Estimated by a model fitted to DFT

When a complex of indium at a gallium site and a silicon atom occupying an arsenic site in zinc-blende GaAs [F-43m] is calculated with ML-estimated HSE06, the fixed-charge binding energy (q = -1) is -0.04 eV.
When W on the B sublattice as a nearest neighbour of substitutional Mg on the B site in h-BN is calculated with surrogate HSE06, the binding energy of the +1 complex is 2.25 eV.
When a single Sr atom replacing Zr and Sn occupying one Zr site side by side in monoclinic ZrO2 is calculated with surrogate HSE06, the equilibrium binding energy at mid-gap is 0.24 eV.
When a nearest-neighbor pair of a missing N atom and Nb in place of one Al atom in wurtzite AlN is calculated with ML-predicted HSE06, the fixed-charge binding energy (q = -2) is 3.3 eV.